Predictions of a model fitted to DFT for possibly hypothetical materials.

| Compound | Symmetry | Case | Functional | Remark | Result |
|---|---|---|---|---|---|
| cubic Mg3P2 | #206 | aluminum substituting for magnesium, Δμ at the growth limit of lowest defect ΔHf | ML-r2SCAN with HSE06 band edges | further charges may be stable | formation energy (EF = Eg/2) -0.09 eV |
| monoclinic Y4PtTeS2 | #10 | paired Y-on-Pt and Pt-on-Y antisites, charge: 0 | ML-r2SCAN meta-GGA | - | close anti-site pair energy 4.82 eV |
| tetragonal barium orthostannate (001)/stannite silver zinc tin sulfide (001) interface | - | - | ML-r2SCAN+rVV10 with HSE06 band edges | - | VBO (Ba2SnO4 relative to Ag2ZnSnS4) -1.00 eV |
| lead zirconate/K0.5Ag0.5NbO3 grown on KTa0.5Nb0.5O3(001) | - | - | an ML model of a dielectric-dependent hybrid + SOC | this method failed a lab check | VBO (PbZrO3 relative to K0.5Ag0.5NbO3) 0.49 eV |
| monoclinic K2Ce2Cr4Ni4GeO22(011) surface | #15 | from the bulk band edges | ML-r2SCAN+U | - | ionisation energy 5.40 eV |
| orthorhombic Ca(LaO)2(PO4)2 | #43 | T = 300 K | ML-r2SCAN+U | - | isotopically pure lattice thermal conductivity 1.63 W/mK |
| tungsten mononitride on top of gallium phosphide (001) | - | - | ML-r2SCAN with HSE06 band edges | this method failed a lab check | Schottky barrier height for electrons 0.99 eV |
| hexagonal KCdCl3 | #194 | iron substituting for cadmium | ML-r2SCAN+rVV10 with HSE06 band edges | further charges may be stable | (-/0) thermodynamic transition level above the valence band edge 4.41 eV |
| nickel monoaluminide (110) on scandium disilicate (111) | - | - | ML-r2SCAN+rVV10 with HSE06 band edges | - | Schottky barrier height for electrons 2.01 eV |
| Ba2IrPdZn6 | Fm-3m | - | ML-r2SCAN meta-GGA | - | formation energy -0.37 eV/atom |
| cubic KHgF3(110) with a cubic scandium monosulfide (100) overlayer | - | - | ML-r2SCAN+rVV10 with HSE06 band edges | this method failed a lab check | Schottky barrier height for electrons 0.04 eV |
| BaB2Al9 | P6/mmm | Al migration by the interstitial mechanism, path: the easiest | ML-r2SCAN on a learned potential's paths | - | E_mig 0.42 eV |